Ti5ZrN5 (No. 12) | ML-r2SCAN | reflectivity for light of wavelength 450 nm 52 %
BaAu2IrGe (No. 129) | ML-r2SCAN | average interband ε₂ between 800 and 2500 nm 23
Ti4SiC2Sb (No. 187) | ML-r2SCAN | C11 257 GPa
CrSi contact on AlGaN2(10-10) | ML-r2SCAN with HSE06 band edges (remark: this method failed a lab check) | p-type Schottky barrier 2.6 eV